Surrogate-model predictions

estimated r2SCAN+rVV10 run on GaO2H(100) [Pnma]/RuAl2(111) [Fddd] junction finished: ideal work of separation (W_sep) = 1.33 J/m²